Machine-learning estimates, not calculations

surrogate HSE06 predicts that Hf on the Zn site paired with the S vacancy in zinc-blende ZnS (remark: shallow levels aren't counted) has a thermodynamic 0/-1 level above the valence band of 3 eV. estimated HSE06 predicts that a nearest-neighbor pair of a Sb_Ti substitution and beryllium on the titanium site in rutile TiO2 has a binding energy (positive if they attract) (between neutral defects) of 2.56 eV. estimated HSE06 gives the Al_C-B_Si complex in 3C-SiC (remark: shallow levels aren't counted) a 0/-1 ionization level above the VBM of 1.58 eV. surrogate HSE06 predicts that As substituting for Zr in the first coordination shell of one Cu atom in place of a host Zr atom in monoclinic ZrO2 in P21/c has a fixed-charge binding energy for As_Zr(+1) + Cu_Zr(+1) → As_Zr–Cu_Zr(+2) of 0.45 eV.